Approximate values: calculated results with some random noise added.

The E(+4/+5) - E_VBM obtained with approximate PBE0 for Ca on Al's site next to N on O's site in α-Al2O3 (R-3c) (remark: Ca_Al–N_O(+5) may not be converged; Ca_Al–N_O(+4) can rearrange into a lower defect; Ca_Al–N_O(+4) may not be converged; the host may rearrange around Ca_Al–N_O(+4)) is 0.4 eV.
For the change in the band discontinuities ΔE_v and ΔE_c (In0.5Al0.5P minus In0.5Ga0.5P) for Sc substituting for Al, Ga or In at the In0.5Al0.5P/In0.5Ga0.5P(001) interface (1.55×10¹⁴/cm²), the approximate HSE value is 0.0 eV.
Here the ΔE_c (film relative to the substrate) for SiC2N4(111) [Pn-3m] on HfS2(0001) [P-3m1] is given by approximate r²SCAN+rVV10 with HSE06 band edges as 3.00 eV.
For vanadium hopping between interstitial positions in zinc telluride (F-43m, zinc-blende, charge state +2, unpaired electrons: 3) (remark: The search reached its limit of time before it had tried every likely hop, so a lower path is likelier than usual), approximate HSE gives the energy barrier for three-dimensional migration as about 1.65 eV.
Question: For the Sc_Zr-Ti_Zr associate in monoclinic zirconium oxide, what is the pairing energy (positive means attraction) for (Sc_Zr–Ti_Zr)^0 formed from Sc_Zr^0 + Ti_Zr^0 in approximate PBE0? Answer: 0.0 eV.
